{"formula": "Fe2YSi2", "sg": "I4/mmm", "xc": "ML-r2SCAN meta-GGA", "unscreened plasma energy of free electrons [eV]": 4.0}
{"formula": "NbAgRb2S4", "sg": "Fddd", "xc": "ML-r2SCAN+rVV10", "hydrostatic bulk modulus [GPa]": 18}